Estimates from a network trained on simulations for materials that may not exist:

ML-r2SCAN+rVV10 run on amorphous Te0.77Ge0.15Se0.08 (remark: a learned potential made the glass) finished: formation energy = 0.07 eV/atom
ML-r²SCAN run on amorphous Ta66Ni12B22 (remark: a learned potential made the glass) finished: formation energy = -0.14 eV/atom
ML-r2SCAN+rVV10 run on amorphous In50Ge12S38 (remark: a learned potential made the glass) finished: formation energy = -0.39 eV/atom
ML-r2SCAN+rVV10 run on amorphous Al0.75Ti0.17La0.08O1.59 (remark: a learned potential made the glass) finished: formation energy = -3.30 eV/atom